Surrogate-model predictions

We ran ML-estimated r²SCAN+rVV10 on P63/mmc Ti2InN(0001) on I4/mmm Sr2TiO4(001) (remark: this method failed a lab check: work of separation) and found that its work of interfacial separation is 1.21 J/m2.

When tetragonal titanium trialuminide (001) on a cubic Co₂MnSi(110) substrate is calculated with ML-estimated r²SCAN+rVV10, the work of interfacial separation is 4.06 J/m2.

When Ni(111) on NaF(110) (rock salt structure) is calculated with ML-estimated r²SCAN+rVV10 (remark: this method failed a lab check: a work of adhesion's change between two substrates), the work of separation (WoS) is 0.6 J/m2.

When Pnma PtGe(011) on R-3m Sb2Te2Se(0001) is calculated with ML-estimated r²SCAN+rVV10 (remark: this method failed a lab check: work of separation), the work of interfacial separation is 0.42 J/m2.

We ran ML-estimated r²SCAN+rVV10 on barium(110) on top of lanthanum gallate (120) (orthorhombic perovskite type) (remark: this method failed a lab check: a work of adhesion's change between two substrates) and found that its work of separation (WoS) is 1.59 J/m2.

When cubic TiW(110) [bcc (110)] on a cubic cobalt disilicide (110) substrate is calculated with ML-estimated r²SCAN+rVV10, the work of interfacial separation is 4.81 J/m2.

When P63/mmc Tm(0001) on P4/mmm TiAlN2(001) [rock salt (100)] is calculated with ML-estimated r²SCAN+rVV10, the work of interfacial separation is 2.8 J/m2.

When titanium disilicide (010) (Cmcm) on an orthorhombic dicalcium silicate (100) substrate is calculated with ML-estimated r²SCAN+rVV10 (remark: this method failed a lab check: work of separation), the work of interfacial separation is 0.83 J/m2.

We ran ML-estimated r²SCAN+rVV10 on P63/mmc VP(10-10) on R-3m RbLaO2(0001) (remark: this method failed a lab check: work of separation) and found that its work of interfacial separation is 0.37 J/m2.

When I4/mcm TiSb2(110) on P3221 SiO2(01-11) is calculated with ML-estimated r²SCAN+rVV10 (remark: this method failed a lab check: work of separation), the work of interfacial separation is 1.29 J/m2.

When cuprite cuprous oxide (110) on a rhombohedral lanthanum aluminate (112̄0) substrate is calculated with ML-estimated r²SCAN+rVV10, the work of interfacial separation is 1.36 J/m2.

We ran ML-estimated r²SCAN+rVV10 on cubic ScPd₃(111) on a trigonal CaCd₂P₂(0001) substrate (remark: this method failed a lab check: work of separation) and found that its work of interfacial separation is 1.71 J/m2.

When orthorhombic copper monotelluride (001) on a monoclinic arsenic telluride (100) substrate is calculated with ML-estimated r²SCAN+rVV10 (remark: this method failed a lab check: work of separation), the work of interfacial separation is 0.28 J/m2.

We ran ML-estimated r²SCAN+rVV10 on Fm-3m ZrB12(110) on P21/c Sr2B2O5(001) (remark: this method failed a lab check: work of separation) and found that its work of interfacial separation is 1.6 J/m2.

We ran ML-estimated r²SCAN+rVV10 on P63/mmc Tm(0001) on P213 CoSi(100) and found that its work of interfacial separation is 3.91 J/m2.

We ran ML-estimated r²SCAN+rVV10 on antifluorite beryllium carbide (111) on a rhombohedral scandium chloride (0001) substrate and found that its work of interfacial separation is 0.27 J/m2.

We ran ML-estimated r²SCAN+rVV10 on rhombohedral BiAlO₃(112̄0) on an orthorhombic yttrium orthoaluminate (100) substrate and found that its work of interfacial separation is 3.46 J/m2.

When orthorhombic AuSn₄(010) on a cubic LiZn(100) substrate is calculated with ML-estimated r²SCAN+rVV10, the work of interfacial separation is 1.62 J/m2.

We ran ML-estimated r²SCAN+rVV10 on P4/nmm SmSF(001) on I-4 ZnGa2Se4(100) and found that its work of interfacial separation is 0.35 J/m2.

When hexagonal aluminum diboride (0001) on a tetragonal Ag₂BaGeS₄(100) substrate is calculated with ML-estimated r²SCAN+rVV10 (remark: this method failed a lab check: work of separation), the work of interfacial separation is 1.18 J/m2.

We ran ML-estimated r²SCAN+rVV10 on B2 TbMg(111) on a tetragonal Nb₄O₅(100) substrate and found that its work of interfacial separation is 3.21 J/m2.

We ran ML-estimated r²SCAN+rVV10 on Pt₃Sn(111) on top of zinc fluoride (110) (rutile type) (remark: this method failed a lab check: a work of adhesion's change between two substrates) and found that its work of separation (WoS) is 0.77 J/m2.

When rhombohedral KErTe₂(101̄4) on a cubic lithium antimonide (110) substrate is calculated with ML-estimated r²SCAN+rVV10, the work of interfacial separation is 0.73 J/m2.

When Fm-3m Rh(111) on P4/mcc NbTe4(111) is calculated with ML-estimated r²SCAN+rVV10, the work of interfacial separation is 2.44 J/m2.